Estimated by a model fitted to DFT

Task: estimate the estimated r2SCAN+rVV10 result for hexagonal Zr(0001) grown on cubic LaPt₂(111).
Answer: work of separation 3.27 J/m²

Task: estimate the estimated r2SCAN+rVV10 result for the LiYF₄(112) (scheelite structure)/Ga(010) interface (remark: this method failed a lab check: a work of adhesion's change between two substrates).
Answer: work of separation 0.3 J/m²